Neural-network predictions (not simulated directly)

(011)-oriented Y$_{2}$MgS$_{4}$ surface [Pnma, #62], from the bulk band edges by ML-DFT-HSE06 => ionisation energy 6.76 eV